These calculated values have been blurred a little, so none is exact

Calculations on a complex of substitutional calcium on the hafnium site and substitutional tantalum on the hafnium site in baddeleyite-type hafnium oxide with approximate HSE yield a pair binding energy (> 0 is attractive) for n-type limit, EF = Ec of -0.56 eV.